{"formula": "orthorhombic SrNiAs₂", "sg": "Fmm2", "xc": "ML-r2SCAN", "formation enthalpy [eV atom⁻¹]": -0.78}
{"formula": "cubic ZnCa₃", "sg": "Pm3̄m", "xc": "ML-PBEsol", "formation enthalpy [eV atom⁻¹]": -0.07}
{"formula": "Ag2Bi4Pt2O11", "sg": "P2/c", "xc": "ML-r2SCAN+rVV10", "formation enthalpy [eV atom⁻¹]": -0.94}
{"formula": "ZnV3", "sg": "Cmcm", "xc": "ML-r2SCAN", "formation enthalpy [eV atom⁻¹]": -0.01}
{"formula": "monoclinic K₂HfO₃", "sg": "P2₁/m", "xc": "ML-r2SCAN", "formation enthalpy [eV atom⁻¹]": -2.75}
{"formula": "Sc4ZrN2", "sg": "R-3m", "xc": "ML-PBEsol", "formation enthalpy [eV atom⁻¹]": -1.15}
{"formula": "orthorhombic CaAuAl", "sg": "Imm2", "xc": "ML-r2SCAN", "formation enthalpy [eV atom⁻¹]": -0.74}
{"formula": "monoclinic La₄Sc₃AlCuAu₅", "sg": "C2/m", "xc": "ML-r2SCAN", "formation enthalpy [eV atom⁻¹]": -0.68}
{"formula": "tetragonal Zr₃Re₂In", "sg": "P4/mmm", "xc": "ML-r2SCAN", "formation enthalpy [eV atom⁻¹]": -0.36}
{"formula": "orthorhombic NaCoF₇", "sg": "Imma", "xc": "ML-r2SCAN+U", "formation enthalpy [eV atom⁻¹]": -1.67}
{"formula": "Dy3In10Co3Sn5", "sg": "P4/mmm", "xc": "ML-r2SCAN", "formation enthalpy [eV atom⁻¹]": -0.25}
{"formula": "Gd5In3", "sg": "I4/mcm", "xc": "ML-r2SCAN", "formation enthalpy [eV atom⁻¹]": -0.50}
{"formula": "monoclinic Nb₆V₄ZnCo₂Ru₁₅", "sg": "C2/c", "xc": "ML-r2SCAN", "formation enthalpy [eV atom⁻¹]": -0.29}
{"formula": "rhombohedral TiSbS₂", "sg": "R3̄m", "xc": "ML-r2SCAN+D4", "formation enthalpy [eV atom⁻¹]": -1.05}
{"formula": "KGdF4", "sg": "Pnma", "xc": "ML-r2SCAN", "formation enthalpy [eV atom⁻¹]": -3.90}
{"formula": "Ge3Ga8O3N8HF", "sg": "Cmc21", "xc": "ML-HSE06+D3", "formation enthalpy [eV atom⁻¹]": -0.87}
{"formula": "orthorhombic Nb₅CrC₆", "sg": "Cmcm", "xc": "ML-LDA", "formation enthalpy [eV atom⁻¹]": -0.50}
{"formula": "hexagonal CsMgI₃", "sg": "P6₃/mmc", "xc": "ML-r2SCAN+rVV10", "formation enthalpy [eV atom⁻¹]": -1.47}
{"formula": "rhombohedral BaCrSnP₂", "sg": "R3̄m", "xc": "ML-r2SCAN", "formation enthalpy [eV atom⁻¹]": -0.66}
{"formula": "orthorhombic YMg₃Ga₂", "sg": "Pmc2₁", "xc": "ML-r2SCAN", "formation enthalpy [eV atom⁻¹]": -0.35}
{"formula": "hexagonal HgO", "sg": "P6₃mc", "xc": "ML-r2SCAN", "formation enthalpy [eV atom⁻¹]": -0.28}
{"formula": "monoclinic Nb₂Al₁₀CdO₂₁", "sg": "C2/c", "xc": "ML-r2SCAN+rVV10", "formation enthalpy [eV atom⁻¹]": -3.15}
{"formula": "Rb4KCd3F12", "sg": "Im-3m", "xc": "ML-r2SCAN", "formation enthalpy [eV atom⁻¹]": -2.63}
{"formula": "rhombohedral La₆ScTe₈", "sg": "R3̄", "xc": "ML-r2SCAN+rVV10", "formation enthalpy [eV atom⁻¹]": -1.76}